Machine-learning estimates, not calculations

4H-SiC [P63mc], nearest-neighbor pair of substitutional S on the C sublattice and S substituting for C; ML-predicted HSE06; pair binding energy (S_C(0) + S_C(0) → S_C–S_C(0)): 0.27 eV
HfZrO4 [Pc], substitutional Mn on the Hf site as a nearest neighbour of Te occupying one O site, an ordered alloy; ML-HSE06; binding energy for Mn_Hf(-3) + Te_O(-2) → Mn_Hf–Te_O(-5): 0.63 eV